Estimates from a network trained on simulations for real and hypothetical materials

Pt, isolated P impurity by ML-r2SCAN => enthalpy of solution from the pure element 0.37 eV
Ga1 Ge4 Hf3 Te1 [I4̄m2, tetragonal] by ML-r2SCAN+rVV10 => predicted energy gap 0.00 eV
Ag1 Cs16 Mo1 Rh8 Se28 [C2/c, monoclinic] by ML-r2SCAN+rVV10 => predicted energy gap 0.08 eV
ordered Ba₀.₇₅Sr₀.₁₂₅Ca₀.₁₂₅ (131) [Amm2, orthorhombic] by an ML model of the study of adsorption in HSE06 (starting from r2SCAN's structures) => S adsorption energy (HSE06) -3.13 eV
B1 F1 N2 Sr2 [Pnma, orthorhombic], O at the N position, growth conditions most conducive to defect formation by ML-r2SCAN with HSE06 band edges (remark: further charges may be stable) => defect formation enthalpy with the Fermi energy at midgap 0.18 eV
glassy 57.6ZrO₂-15.3La₂O₃-24.7SiO₂-2.4Ta₂O₅ (mol%) by ML-r2SCAN+rVV10 (remark: a learned potential made the glass) => Young's modulus E 102 GPa
C6 Fe1 N6 Ni1 Rb2 [Fm3̄m, cubic] by ML-HSE06 => high-frequency relative permittivity 2.88
Au4 La1 Si2 (131) [Cmmm, orthorhombic] by ML-r2SCAN => WF 4.33 eV